{"compound": "Br4OOsTl", "space_group": "C2/m, monoclinic", "system": "(130) surface plane", "method": "ML-r²SCAN", "work function [eV]": 5.91}